According to ML-r2SCAN+rVV10 with HSE06 band edges, Fm-3m NaF(100) on P63/mmc K3P(0001), fit 2 has a hole barrier from NaF into K₃P of -6.1 eV. According to ML-r2SCAN+rVV10 with HSE06 band edges, Cmcm CaPtO3(110) on Fm-3m SrF2(110) has a hole barrier from CaPtO₃ into SrF₂ of 3.9 eV.